* a-Fe₄₆Cu₂₀Ta₁₈B₁₆: ML-DFT-r2SCAN (remark: a learned potential made the glass) formation energy relative to the pure elements 0.09 eV atom⁻¹
* amorphous Ag69B25Al6 oxynitride with 48% N: ML-r2SCAN+rVV10 (remark: a learned potential made the glass) formation energy relative to the pure elements -0.73 eV atom⁻¹
* amorphous P60B28Ti12: ML-DFT-r2SCAN (remark: a learned potential made the glass) formation energy relative to the pure elements -0.26 eV atom⁻¹
* non-crystalline 93Al₂O₃–7Nb₂O₅ (mol%): ML-r2SCAN+rVV10 (remark: a learned potential made the glass) formation energy relative to the pure elements -3.19 eV atom⁻¹
* non-crystalline 51.5Ga₂O₃–48.5ZrO₂ (mol%): ML-r2SCAN+rVV10 (remark: a learned potential made the glass) formation energy relative to the pure elements -2.58 eV atom⁻¹
* non-crystalline 36.2Ga₂O₃–36.2Al₂O₃–27.6SnO₂ (mol%): ML-r2SCAN+rVV10 (remark: a learned potential made the glass) formation energy relative to the pure elements -2.43 eV atom⁻¹
* a-Zr₆₀Co₃₁B₉: ML-DFT-r2SCAN (remark: a learned potential made the glass) formation energy relative to the pure elements -0.11 eV atom⁻¹
* amorphous Zr34Al27La24Hf15 oxynitride with 31% N: ML-r2SCAN+rVV10 (remark: a learned potential made the glass) formation energy relative to the pure elements -2.93 eV atom⁻¹